Machine-learning estimates, not calculations

crystal  case  method  result
4H-SiC  Bi in place of one Si atom paired with interstitial F  ML-estimated HSE06  binding energy for E_F pinned at the conduction band's bottom 0.12 eV
monoclinic HfO2  complex of N replacing an O atom and a Cr_i interstitial  estimated HSE06  equilibrium binding energy at the conduction band's bottom -0.22 eV
α-GaN  Mo_Ga-N_i pair  surrogate HSE06  binding energy in the neutral charge state 1.98 eV
silicon  complex of interstitial Li and a Li interstitial  ML-HSE06  fixed-charge binding energy (q = +2) -0.39 eV